Calculated results with some random noise added

1. Mg1 O1, vacancy-mediated S diffusion on the O sublattice, doubly positive: approximate r2SCAN migration barrier (in all three dimensions) 2.43 eV
2. HfO2 (Pca21), Ni migration by the interstitial mechanism, polar orthorhombic, charge 0: approximate HSE06 migration barrier (along [0 0 1]) 1.1 eV
3. ZrSiO4 (I41/amd), F on O's site next to N on O's site: approximate HSE06 binding energy (positive if they attract) (F_O(+1) + N_O(-1) → F_O–N_O(0)) 0.49 eV
4. monoclinic Ga$_2$O$_3$, defect pair of Hf replacing Ga and Ti replacing Ga: approximate HSE06 transition level above valence band (+2/+1) 3.11 eV
5. Hf1 O4 Zr1 (Pc), C replacing O, ordered alloy structure: approximate HSE06 (remark: the host may rearrange around C_O(+6); C_O(+6) may not be converged; the host may rearrange around C_O(+4)) transition level above valence band (+6/+4) 2.43 eV
6. Al1 N1, defect pair of C replacing N and Hf replacing Al: approximate HSE06 binding energy (positive if they attract) (C_N(+1) + Hf_Al(+1) + h⁺ → C_N–Hf_Al(+3)) -0.09 eV
7. bulk 2H-WS$_2$ (P6$_3$/mmc), Si hopping between interstitial positions, net charge 0: approximate HSE06 migration barrier (within the (0 0 1) plane) 0.63 eV
8. As1 Ga1, defect pair of Be replacing Ga and Cu replacing Ga: approximate HSE06 binding energy (positive if they attract) (Be_Ga(-1) + Cu_Ga(0) → Be_Ga–Cu_Ga(-1)) 0.2 eV
9. hexagonal La$_2$O$_3$, defect pair of Sr replacing La and an O monovacancy: approximate HSE06 binding energy (positive if they attract) (Sr_La(-1) + v_O(-2) → Sr_La–v_O(-3)) -0.12 eV
10. Si, defect pair of a substitutional As atom and a native Si interstitial: approximate HSE06 binding energy (positive if they attract) (As_Si(+1) + Si_i(0) → As_Si–Si_i(+1)) 0.34 eV
11. monoclinic ZrO$_2$ (P2$_1$/c), K hopping between interstitial positions, singly positive: approximate HSE06 migration barrier (along [0 1 0]) 1.95 eV
12. quartz (SiO$_2$) (P3$_2$21), defect pair of C replacing O and C replacing O: approximate HSE06 (remark: the host may rearrange around C_O–C_O(+2)) transition level above valence band (+2/0) 1.64 eV
13. Ga1 N1, vacancy-mediated Al diffusion on the Ga sublattice, triply negative: approximate HSE06 migration barrier (within the (0 0 1) plane) 2.5 eV
14. Al1 As1, vacancy-mediated Te diffusion on the As sublattice, net charge 0: approximate r2SCAN migration barrier (in all three dimensions) 3.02 eV
15. rutile SnO$_2$, defect pair of N replacing O and Nb replacing Sn: approximate HSE06 (remark: N_O–Nb_Sn(+6) may not be converged; the host may rearrange around N_O–Nb_Sn(+6)) transition level below conduction band (+6/+1) 2.63 eV
16. alpha-Al$_2$O$_3$ (R-3c), defect pair of Ca replacing Al and Y replacing Al: approximate HSE06 binding energy (positive if they attract) (Fermi level at the conduction band's bottom) 0.2 eV